These calculated values have been blurred a little, so none is exact.

As for V_Pt-mediated Cr_Pt diffusion in Pt (remark: In r2SCAN the guest polarises the host, so that the supercell has 14 Bohr magnetons at the lowest form, and 8 at the saddle), the highest transition state energy for dopant hopping with approximate DFT-r2SCAN comes out at 1.44 eV.
If approximate DFT-r2SCAN is used for V_Al-mediated Ga_Al diffusion in AlN (q = -3), the resulting E_m (3D, upper bound) is about 2.2 eV.
The table lists the approximate DFT-r2SCAN site energy inside Si0.75Ge0.25 with respect to that inside Si for the Si0.75Ge0.25/Si(001) heterostructure with an interfacial Ge or Si atom replaced by B (areal density 1.69 × 10¹⁴ cm⁻²) (remark: the alloy is an ordered stand-in) as -0.2 eV.
With the approximate DFT-HSE06 functional, the pair binding energy (energy cost of separating the pair) for neutral pair from neutral constituents for a pair made of a hydrogen interstitial and a bismuth substitutional in Ge works out to 2.3 eV.
